This document contains no calculations or measurements, only machine-learned estimates of what each named method would give. Some random noise has been added.

Note on titanium nitride (001) deposited over chlorine impurities at 1.1e15 cm⁻² on WC-ended ditungsten carbide (110) (remark: this method has passed no lab check, and failed one on pairs that react): work of separation after relaxation with estimated r2SCAN+rVV10 is about 1.66 J/m2.
Here the work of separation (relaxed, with the impurity staying on whichever surface gives the lower energy) for tungsten disilicide (001) coated with nickel monoaluminide (110), with 13.4 atoms of sulfur per square nanometre at the boundary (remark: this method has passed no lab check, and failed one on pairs that react) is given by estimated r2SCAN+rVV10 as 2.3 J/m2.
The short answer is that the estimated r2SCAN+rVV10 interfacial work of separation (both surfaces relaxed, impurity retained by the one that binds it more strongly) for silver(001) deposited over hydrogen at a coverage of 1.15 ML on hafnium carbide (001) (remark: this method has passed no lab check, and failed one on pairs that react) is 1.54 J/m2.
For a pair made of the oxygen vacancy and selenium at the oxygen position in hexagonal La2O3, the estimated HSE06 pair binding energy for neutral defects (energy cost of separating the pair) is 0.1 eV.
Checked the estimated r2SCAN minimum segregation energy (interface minus semiconductor interior, at the most favourable site) for the platinum interstitial at the silicon(100) face beneath a layer of tungsten disilicide (remark: an idealized interface) and got about -2.1 eV.
Estimated r2SCAN interface segregation energy (referenced to the dopant inside the semiconductor, negative if the best interface site attracts it) for one zirconium atom in an interstitial position at the interface of triiron silicide on silicon(111) (remark: an idealized interface): -4.0 eV.
In this work, the work of adhesion (energy per area to part the interface into relaxed surfaces, leaving the impurity where the energy is lower) for titanium nitride (001) on Ti-ended titanium silicon carbide (0001) with 2.1 atoms of carbon per square nanometre where the two meet (remark: this method has passed no lab check, and failed one on pairs that react) at the estimated r2SCAN+rVV10 level is about 2.6 J/m2.
Note that the estimated HSE06 binding energy (drop in energy from two distant neutral defects to one neutral pair) for one bromine atom in place of a host Se atom and fluorine at a site normally held by Se in adjacent positions in the 1L-MoSe2 lattice is about 1.1 eV.
With estimated r2SCAN, the segregation energy per atom (most stable interface position minus a position inside the semiconductor) for arsenic on a host lattice site at the plane of contact between gallium and silicon(110) (remark: an idealized interface) is -0.8 eV.
With exchange and correlation described by estimated r2SCAN, the work of separation (relaxed separated slabs minus the joined interface, per unit area, with the impurity on its preferred side) for the palladium(001)/tetragonal zirconia-type zirconia(101) interface with chlorine at an areal density of 9.9 nm^-2 (remark: not checked against measurements) is 0.1 J/m2.
Question: For sodium(110) in contact with Si-ended cobalt monosilicide (111) across an interface containing 12.8 atoms/nm² of magnesium (remark: not checked against measurements), what is the relaxed separation work (lower of the values for leaving the impurity on the film or on the substrate) in estimated r2SCAN? Answer: 0.66 J/m2.
For a system consisting of the niobium/silicon(110) heterointerface hosting substitutional boron (remark: an idealized interface), the estimated r2SCAN segregation energy (minimum dopant energy over interface sites minus its energy within the semiconductor) is about -1.7 eV.
